Estimated by a model fitted to DFT

With ML-predicted r2SCAN+rVV10, we obtain for the BeSe(100) (F4̄3m)/PbTe(100) (Fm3̄m) interface a W_sep of 0.52 J m⁻².
Calculations on the Zr₅Te₄(100) (I4/m)/NiSi₂(110) (Fm3̄m) interface with ML-predicted r2SCAN+rVV10 yield a W_sep of 1.16 J m⁻².
Calculations on Pnma YF3(010) on P-3m1 Mg3Sb2(10-11) with ML-predicted r2SCAN+rVV10 yield a W_sep of 0.47 J m⁻².
With ML-predicted r2SCAN+rVV10, we obtain for the NbC(100) (Fm3̄m)/NiSi₂(110) (Fm3̄m) interface a W_sep of 1.75 J m⁻².
Calculations on the LaPt₂(110) (Fd3̄m)/KMgF₃(110) (Pm3̄m) interface with ML-predicted r2SCAN+rVV10 (remark: this method failed a lab check: work of separation) yield a W_sep of 0.96 J m⁻².
Calculations on P6/mmm YGa2(0001) on Fm-3m Pd(100) with ML-predicted r2SCAN+rVV10 yield a W_sep of 4.07 J m⁻².
With ML-predicted r2SCAN+rVV10, we obtain for the Li₂Se(111) (Fm3̄m)/YI₃(0001) (R3̄) interface a W_sep of 0.23 J m⁻².
With ML-predicted r2SCAN+rVV10, we obtain for the ZrGe₂(021) (Cmcm)/Ag₃PO₄(110) (P4̄3n) interface (remark: this method failed a lab check: work of separation) a W_sep of 1.41 J m⁻².
With ML-predicted r2SCAN+rVV10, we obtain for P4/mmm NbRu(111) on R-3m RbDyS2(10-11) (remark: this method failed a lab check: work of separation) a W_sep of 1.58 J m⁻².
With ML-predicted r2SCAN+rVV10, we obtain for the NbC(100) (Fm3̄m)/SnS₂(0001) (P3̄m1) interface (remark: this method failed a lab check: work of separation) a W_sep of 0.89 J m⁻².
With ML-predicted r2SCAN+rVV10, we obtain for Ir(111)/ilmenite-type MgTiO₃(101̄4) (remark: this method failed a lab check: a work of adhesion's change between two substrates) a W_sep of 1.24 J m⁻².
Calculations on Ti(0001)/Ti-terminated 211 MAX-type Ti₂SnC(0001) with ML-predicted r2SCAN+rVV10 (remark: this method has passed no lab check, and failed one on pairs that react) yield a W_sep of 4.39 J m⁻².
With ML-predicted r2SCAN+rVV10, we obtain for R3m NiS(11-20) on P4/nmm LaOF(001) (remark: this method failed a lab check: work of separation) a W_sep of 0.66 J m⁻².
Calculations on the Cs₂ZrCl₆(110) (Fm3̄m)/SrF₂(110) (Fm3̄m) interface with ML-predicted r2SCAN+rVV10 yield a W_sep of 0.23 J m⁻².
Calculations on I4/mcm Ir3Si(001) on P-31m CdAs2O6(10-10) with ML-predicted r2SCAN+rVV10 (remark: this method failed a lab check: work of separation) yield a W_sep of 2.47 J m⁻².
With ML-predicted r2SCAN+rVV10, we obtain for the Cu₂MgSiSe₄(010) (Pmn2₁)/YCuS₂(001) (Pnma) interface a W_sep of 0.44 J m⁻².
With ML-predicted r2SCAN+rVV10, we obtain for F-43m CdS(100) on F-43m CuI(100) a W_sep of 1.24 J m⁻².
Calculations on the ZnSe(110) (F4̄3m)/InP(110) (F4̄3m) interface with ML-predicted r2SCAN+rVV10 yield a W_sep of 1.36 J m⁻².
With ML-predicted r2SCAN+rVV10, we obtain for I4/mmm TiAl3(112) on P63/mmc La(0001) a W_sep of 2.17 J m⁻².
With ML-predicted r2SCAN+rVV10, we obtain for the Mo₃Ge(100) (Pm3̄n)/Ti₃Se₄(112̄0) (P6₃/m) interface a W_sep of 1.81 J m⁻².
Calculations on I4/mcm W2B(211) on P63/mmc Hf(0001) with ML-predicted r2SCAN+rVV10 yield a W_sep of 5.45 J m⁻².
Calculations on the LaZn₅(112̄1) (P6/mmm)/LaSn₃(100) (Pm3̄m) interface with ML-predicted r2SCAN+rVV10 yield a W_sep of 2.01 J m⁻².
Calculations on the Si₂CN₄(100) (Aea2)/Li₂CN₂(101) (I4/mmm) interface with ML-predicted r2SCAN+rVV10 yield a W_sep of 1.43 J m⁻².
With ML-predicted r2SCAN+rVV10, we obtain for the YB₆(111) (Pm3̄m)/Sn(110) (I4₁/amd) interface a W_sep of 1 J m⁻².
Calculations on the Nb₅Se₄(110) (I4/m)/Pr₂O₂Te(101) (I4/mmm) interface with ML-predicted r2SCAN+rVV10 (remark: this method failed a lab check: work of separation) yield a W_sep of 0.76 J m⁻².
Calculations on the In(101) (I4/mmm)/CdSe(101̄0) (P6₃mc) interface with ML-predicted r2SCAN+rVV10 (remark: this method failed a lab check: work of separation) yield a W_sep of 0.54 J m⁻².
Calculations on Au(001)/SiO₂(100) (rutile type) with ML-predicted r2SCAN+rVV10 (remark: this method failed a lab check: a work of adhesion's change between two substrates) yield a W_sep of 0.4 J m⁻².
With ML-predicted r2SCAN+rVV10, we obtain for the Ti₂AlN(101̄0) (P6₃/mmc)/HfMo₂(110) (Fd3̄m) interface a W_sep of 2.98 J m⁻².
Calculations on Fm-3m Cu(100) on Pm-3m SmRh(111) with ML-predicted r2SCAN+rVV10 yield a W_sep of 3.11 J m⁻².
Calculations on the YN(100) (Fm3̄m)/Ca₄P₂O(001) (I4/mmm) interface with ML-predicted r2SCAN+rVV10 yield a W_sep of 0.74 J m⁻².
With ML-predicted r2SCAN+rVV10, we obtain for the V₃Ge(111) (Pm3̄n)/Pd₂B(101) (Pnnm) interface a W_sep of 3.78 J m⁻².
Calculations on the NiSi(011) (Pnma)/TaB₂(0001) (P6/mmm) interface with ML-predicted r2SCAN+rVV10 yield a W_sep of 4.65 J m⁻².